compound, method, remark, electron barrier [eV]
NiZn on c-BN(001), ML-r²SCAN with HSE06 band edges, this method failed a lab check, 3.35
c-BN (110) covered by TiIr, ML-r²SCAN with HSE06 band edges, this method failed a lab check, 3.21
"Si (110) covered by Lu5Si3, with Se segregated at the interface", ML-r²SCAN with HSE06 band edges, this method failed a lab check, 0.30
InGaAs2 (110) covered by HfIr3, ML-r²SCAN with HSE06 band edges, this method failed a lab check, -0.09
Ge (001) covered by ZrN, ML-r²SCAN with HSE06 band edges, this method failed a lab check, 0.67
BAs (001) covered by WIr, ML-r²SCAN with HSE06 band edges, this method failed a lab check, 1.34
ZnO (0001) covered by Ti3Sb, ML-r²SCAN with HSE06 band edges, this method failed a lab check, -0.68
O-terminated diamond (111) covered by Ta2B, ML-r²SCAN with HSE06 band edges, this method failed a lab check, 3.06
Ge (110) covered by NiGa, ML-r²SCAN with HSE06 band edges, this method failed a lab check, 0.55
NiSb2 on 3C-SiC(110), ML-r²SCAN with HSE06 band edges, this method failed a lab check, 0.65
diamond (111) covered by CaSi, ML-r²SCAN with HSE06 band edges, this method failed a lab check, 3.92
Gd3Si5 on 3C-SiC(001), ML-r²SCAN with HSE06 band edges, this method failed a lab check; 4f levels left out, 0.28
InGaP2 (001) covered by RuSb, ML-r²SCAN with HSE06 band edges, this method failed a lab check, 0.94
Ge (110) covered by Sc2Sb, ML-r²SCAN with HSE06 band edges, this method failed a lab check, 0.47
O-terminated diamond (001) covered by RhBi2, ML-r²SCAN with HSE06 band edges, this method failed a lab check, 2.92
CaMg2 on H-terminated diamond(001), ML-r²SCAN with HSE06 band edges, this method failed a lab check, 3.94